Output of a DFT surrogate for possibly hypothetical materials (not simulated directly):

ML-r²SCAN predicts that the FrCuO(001) surface (space group I4/mmm) (from the bulk band edges) has a VBM depth below vacuum of 2.75 eV.

ML-r2SCAN+rVV10 gives the (211) surface of Rb2O (space group Fm-3m) (from the bulk band edges) a VBM depth below vacuum of 1.92 eV.

ML-r²SCAN gives the (001) surface of SrTiO3 (space group P21/c) (from the bulk band edges) a VBM depth below vacuum of 5.94 eV.

ML-r²SCAN predicts that the (010) surface of CuZrF6 (space group P-1) (from the bulk band edges) has a VBM depth below vacuum of 7.96 eV.

ML-r²SCAN gives the AgF(101̄0) surface (space group P6₃/mmc) (from the bulk band edges) a VBM depth below vacuum of 6.23 eV.

ML-r2SCAN+U gives the BaTiF₆(011̄2) surface (space group R3̄m) (from the bulk band edges) a VBM depth below vacuum of 9.45 eV.

ML-HSE gives the TlAg₃SbAuSe₅(100) surface (space group Pmn2₁) (from the bulk band edges) a VBM depth below vacuum of 5.51 eV.

ML-HSE predicts that the Na₂CoO₄(100) surface (space group Pbam) (from the bulk band edges) has a VBM depth below vacuum of 6.35 eV.

ML-r2SCAN+rVV10 predicts that the BiCuO₂(101̄) surface (space group P2₁/m) (from the bulk band edges) has a VBM depth below vacuum of 4.39 eV.

ML-HSE predicts that the (100) surface of BiScO3 (space group C2/m) (from the bulk band edges) has a VBM depth below vacuum of 5.51 eV.

ML-r²SCAN gives the MgSe₂O₇(010) surface (space group P1̄) (from the bulk band edges) a VBM depth below vacuum of 9.57 eV.

ML-HSE gives the AlRuO₃(001) surface (space group I4̄2m) (from the bulk band edges) a VBM depth below vacuum of 6.12 eV.